Calculated results with some random noise added

formula & space group & case & method & charge-state transition level (+2/+3) referenced to the VBM [eV] \\
\hline
monoclinic hafnia & P21/c & Sn_Hf–Cu_i complex & approximate HSE06 & 0.69 \\